Within ML-r²SCAN+rVV10, orthorhombic AsAuTe [Pca21] is found to have an effective mass of holes of 0.41 mₑ.
Sn21O6(OH)14F16 [R32] was studied in ML-r²SCAN, where its effective mass of holes equals 12.7 mₑ.
Within ML-r²SCAN, orthorhombic GeHgK2S4 [I222] is found to have an effective mass of holes of 1.72 mₑ.
Within ML-r²SCAN+rVV10, HgInAlSSe3 [P1] is found to have an effective mass of holes of 0.96 mₑ.